A fitted model's guesses for known or invented materials.

ML-r2SCAN+U predicts that KUF5 (P21/c, #14) has a mh* of 32 m_0. ML-DFT-HSE06 predicts that a (010)-oriented Bi2Cr3O12 surface (P21/c, #14) (from the bulk band edges) has a valence band maximum below the vacuum level of 8.62 eV. ML-r2SCAN with HSE06 band edges gives YNi3 on SiGe(001) (remark: this method failed a lab check) a φBn of 0.42 eV. ML-r2SCAN+rVV10 predicts that HfSi2(021) (Cmcm) deposited on PbTe(111) (Fm-3m) (remark: this method failed a lab check) has a work of separation W_sep of 0.61 J/m². ML-r2SCAN with HSE06's shift gives amorphous Si37Ca26B24Al13 oxide (remark: a learned potential made the glass; this method failed a lab check) an estimated band gap energy by the Tauc method of 6.75 eV. ML-DFT-r2SCAN gives the Zn–Sc exchange defect in Sc4ZnGa5 (P4/mmm, #123) (charge: 0) a ΔE for site exchange of a nearby atom pair of 0.86 eV. ML-r2SCAN+rVV10 with HSE06 band edges gives the Al3Sc(111)/LaPO4(010) interface a φBn of 2.86 eV. ML-DFT-r2SCAN predicts that Na2TlInO4 (P2/m, #10) has a shear elastic modulus of 50 GPa. ML-DFT-r2SCAN gives a (100)-oriented titanium diarsenide surface (Pnnm, #58) a surface energy γ of 1.11 J/m². ML-r2SCAN+rVV10 predicts that amorphous Ge29.7Ta2.8B2.1O57.6N7.9 (remark: a learned potential made the glass) has a Young modulus of 57 GPa. ML-DFT-HSE06 predicts that CuMnCl6 (R-3, #148) has a high-frequency relative permittivity of 5.87. ML-DFT-r2SCAN predicts that the (10-1) surface of K3Gd(PO4)2 (P21/m) (from the bulk band edges) has a valence band maximum below the vacuum level of 5.20 eV. ML-DFT-r2SCAN predicts that IrSc2Ga (P21/m, #11) has a shear elastic modulus of 34.3 GPa. ML-DFT-r2SCAN predicts that a dilute Ga solute in Ca (Im-3m) has a solution energy relative to the elemental solute of -0.30 eV. ML-DFT-r2SCAN predicts that ZnSb2Se4 (Fd-3m, #227) has a me* of 0.194 m_0. ML-r2SCAN+U gives Na3FeMo2O9 (R3m, #160) (remark: without LO-TO splitting) a highest-frequency Γ mode without LO–TO splitting of 961 cm^-1.